Rough figures, taken from calculations and perturbed at random

1. monoclinic HfO2, F-Sr pair (F_O–Sr_Hf): approximate HSE06 hybrid DFT (remark: the host may rearrange around F_O–Sr_Hf(+2); a lower state of F_O–Sr_Hf(+2) may be missing; the host may rearrange around F_O–Sr_Hf(+1)) (2+/+) CTL above the VBM 0.36 eV
2. HfZrO4 in Pc, missing Zr atom (V_Zr), an ordered alloy: approximate HSE06 hybrid DFT (remark: the host may rearrange around v_Zr(-1); v_Zr can rearrange into a lower defect) (-/2-) CTL above the VBM 1.52 eV
3. wurtzite AlN in P63mc, Sc on Al's site next to Si on Al's site: approximate HSE06 hybrid DFT (0/-) CTL above the VBM 5.02 eV